Output of a DFT surrogate for real and hypothetical materials:

Formula  Space group  Theory  Remark  Result
triclinic C<sub>6</sub>H<sub>14</sub>N<sub>4</sub>O<sub>6</sub>Co  P-1  ML-r²SCAN+rVV10  -  conduction-band effective mass 14.3 m_0
amorphous Si61Co30Lu9 oxynitride with 41% N  -  ML-r²SCAN  a learned potential made the glass  ε(0) 9.1